Calculated results with some random noise added

Calculations on interstitially diffusing As, q = -1 in zinc-blende CdTe with approximate HSE06 yield a long-range migration barrier (in all three dimensions) of 0.71 eV.
Calculations on Mo atom at an interstitial site in charge state +1 in zinc-blende BAs (unpaired electrons: 1) with approximate r2SCAN (remark: If the spin changes on the way, to 3 unpaired electrons, the barrier in r2SCAN could be as low as 3.10 eV; If the spin changes on the way, to 3 unpaired electrons, the barrier in HSE06 could be as low as 3.05 eV) yield a kinetic barrier to long-range diffusion (in all three dimensions) of 3.25 eV.
With approximate DFT-r2SCAN, we obtain for interstitial vanadium diffusion in hexagonal boron nitride (+2 charge state, unpaired electrons: 3) an energy barrier for migration within the (0 0 1) plane of 1.47 eV.
With approximate r2SCAN, we obtain for Br_int [-1] in SnO [P4/nmm] (tetragonal) (remark: The lowest form's or the saddle's largest moves, in the smaller cell and then in HSE06, add up to over 0.8 Å, so HSE06's value is less sure) an energy barrier for diffusion (excluding formation) (within the (0 0 1) plane) of 0.35 eV.
Calculations on the Ge interstitial [+2] in MoS2 (bulk 2H) with approximate r2SCAN (remark: r2SCAN's barrier changed by -0.16 eV from the smaller supercell to the larger, so it may not be converged in the cell's size) yield a migration barrier (within the (0 0 1) plane) of 1.14 eV.
With approximate HSE06, we obtain for interstitial La atoms, q = +3 in SiGe, ordered as zinc blende (the real alloy is random) (remark: In r2SCAN, at the highest saddle, a mostly empty level lies below the host's valence edge, so the defect may not quite hold this charge there; At the highest saddle the closed shell isn't the lowest electronic state) a diffusion barrier (in all three dimensions) of 1.46 eV.
Calculations on migration of interstitial Au in HfO2 [P21/c] (monoclinic, charge -1) with approximate r2SCAN (remark: The r2SCAN search in 96 sites also met a path whose top is at only about 1.6 eV) yield an energy barrier for diffusion (excluding formation) (within the (1 0 0) plane) of 2.34 eV.
With approximate HSE06, we obtain for vacancy-mediated Y diffusion in InP [F-43m] (zinc-blende, on In's site, paired with a vacancy of In, charge -3) a hopping barrier for long-range diffusion (in all three dimensions) of 1.9 eV.
Calculations on the +4 state of C in interstitial configuration in HfZrO4 [Pc] (ordered ferroelectric) with approximate r2SCAN yield a migration barrier (along [1 0 0]) of 1.48 eV.
Calculations on Ni(i) [0] in hexagonal La2O3 with approximate r2SCAN yield a migration enthalpy (within the (0 0 1) plane) of 0.52 eV.
With approximate HSE06, we obtain for zirconium migration by the interstitial mechanism in SiC [F-43m] (3C, charge +2) (remark: If the spin changes on the way, to 2 unpaired electrons, the barrier in r2SCAN could be as low as 1.84 eV) a migration barrier (in all three dimensions) of 1.88 eV.
Calculations on mobile interstitial Sb in charge state +5 in β-Ga2O3 with approximate HSE06 (remark: r2SCAN's barrier changed by +0.42 eV from the smaller supercell to the larger, so it may not be converged in the cell's size; In r2SCAN a form with the displaced host atom further from the guest, or the host further rearranged, lies up to 0.7 eV below the lowest compact form; The r2SCAN search in 90 sites also met a path whose top is at only about 1.3 eV) yield a migration barrier (along [0 0 1]) of 1.6 eV.
Calculations on Sn on interstitial sites [+4] in ZnO (wurtzite) with approximate HSE06 (remark: r2SCAN's barrier changed by +0.32 eV from the smaller supercell to the larger, so it may not be converged in the cell's size; In r2SCAN another form that isn't compact lies up to 0.3 eV below the one that the barrier counts from) yield a migration enthalpy (within the (0 0 1) plane) of 1.17 eV.
Calculations on vacancy-assisted C on O sites (with V_O) with charge -2 in hafnon, HfSiO4 with approximate HSE06 (remark: At the highest saddle the closed shell isn't the lowest electronic state) yield a migration barrier (along [0 1 0]) of 4.06 eV.